# Neural-network predictions for real and hypothetical materials

crystal	space group	method	result
F10NpPbRb3	P21212	ML-DFT-r2SCAN	effective hole mass along the crystallographic c axis 17.6 m0
Ni4Sb3Te2	P3m1	ML-DFT-r2SCAN	largest local moment 0.216 μ_B
InPt4Sn	P4/mmm	ML-DFT-r2SCAN	visible light transmittance of a 10 nm film 28.8 %
MgPdAgTi	F-43m	ML-DFT-r2SCAN	imaginary part of the interband dielectric function at 0.75 eV 40.8
Cd8Ga4HfP16Se3	I-4	ML-r2SCANh	D_calc 4.67 g/cm³
BeGa2O4	P21/c	ML-DFT-r2SCAN	average phonon wavenumber 455 cm-1
Fe11O16	C2221	ML-r2SCAN+U and PBEsol+U	electronic zero-frequency reflectivity R(0) 0.231
La8Nb6Sn5Sr	P-3	ML-DFT-r2SCAN	localized surface plasmon resonance quality factor −ε_1/ε_2 at 633 nm 0.02
Ca2HfPt4Nb3	P-4m2	ML-DFT-r2SCAN	imaginary part of the interband dielectric function at 3 eV 12.1
ferroelectric orthorhombic HfO2(110) with a δ-NbN(100) overlayer	-	ML-r2SCAN+rVV10	d_min (film–substrate) 2.08 Å
Sr4AlP4	P42/nmc	ML-r2SCAN+rVV10	imaginary part of the interband dielectric function at 3 eV 3.82
AlF9Sr3	Pnma	ML-DFT-r2SCAN	optical polarizability 11.8 Å³ per formula unit